Rough figures, taken from calculations and perturbed at random

approximate r2SCAN gives the +1 state of diffusing H interstitials in bixbyite Sc2O3 a migration energy (in all three dimensions) of 0.97 eV.